Machine-learning estimates for known or invented materials.

In0.75Ga0.25As0.8125Sb0.1875/Al0.625Ga0.375Sb on GaAs(001)
functional: ML-HSE06+SOC
remark: this method failed a lab check
conduction band discontinuity ΔEc (positive if higher in the second layer): 0.52 eV

orthorhombic perovskite KCaF₃, sulfur-on-fluorine substitution
functional: ML-r2SCAN with HSE06 band edges
remark: further charges may be stable
transition level ε(0/1+) measured from the VBM: 3.48 eV